Crystal  Space group  Functional  Remark  Result
rhombohedral LiIr₂Sn₂Si₂(0001)  R3̄m  ML-RPBE  -  adsorption energy of S by RPBE 0.0 eV
β-Al₁.₂₅In₀.₅Ga₀.₂₅O₃/β-Al₀.₂₅In₀.₂₅Ga₁.₅O₃ heterojunction grown on β-Ga₂O₃(010)  -  an ML model of a dielectric-dependent hybrid with spin–orbit coupling  this method failed a lab check  hole barrier from the first layer into the second -0.2 eV